Estimates, from a fitted model

ML-estimated electrical resistivity [μΩ cm]
W0.9Nb0.1: 7.5
VRh4: 21.4
OsPt2: 12.5
CaCo1.29Ni0.232Pt0.348As2: 88
Fm-3m TiIn0.92Ge0.08Au2: 75
CeGePt3: 106
Mn1.26Co0.74AlB2: 190
CuEu(FeAs)4: 216
hexagonal InNNi2 (P6_3/mmc): 28.3
P21/m CuPtSi2: 36.3